ML estimates for materials that may not exist

film of Sn(101) on PtSi(101)
functional: ML-r2SCAN+rVV10
contact potential: -0.89 eV

GePo (Imm2, No. 44)
functional: ML-r2SCAN+rVV10
mean sound speed: 1.79 km/s

Na4V2Fe4B4Pd13 (P63mc)
functional: ML-r²SCAN
density: 7.94 g/cm³

Mg₃Ti₂C (P6₃/mmc, No. 194)
functional: ML-r²SCAN
permittivity at 633 nm (ε1): -6.6